Machine-learning estimates, not calculations

ML-HSE06 run on ferroelectric orthorhombic HfO2, Ba_Hf-Si_O pair (remark: shallow levels aren't counted) finished: energy of the -2/-4 transition below the conduction band bottom = 2.04 eV
estimated HSE06 run on rock-salt MgO, nearest-neighbour configuration of Cl on the O sublattice and a single Br atom replacing O (remark: shallow levels aren't counted) finished: +2/0 thermodynamic level below the CBM = 0.6 eV